ML-RPBE gives Ti5Si4 (100) in P41212 a ΔE_C (RPBE) of 1.15 eV. an ML model of the study of adsorption in HSE06 (starting from r2SCAN+rVV10's structures) gives YHf4AsCN4 (010) in P21/c a ΔE_ads(CO) at the HSE06 level of -1.40 eV. an ML model of the study of adsorption in HSE06+D4 (starting from r2SCAN+rVV10's structures) gives Ag3AuMg (010) in P21/m an energy of adsorption of hydrogen from D4-corrected HSE06 of -0.02 eV. ML-RPBE predicts that Al3Ga3PdRhW4 (100) in Pmm2 has a ΔE_H (RPBE) of -0.48 eV.